Surrogate-model predictions for real and hypothetical materials.

BiSbSe$_3$ (P2$_1$/m), Se on the Bi site (Se$_{\mathrm{Bi}}$)
functional: ML-HSE
remark: further charges may be stable
transition level above valence band (+1/0): 0.5 eV

Ba2Ti3O8 (Cmmm)
functional: ML-r²SCAN
estimated band gap: 1.9 eV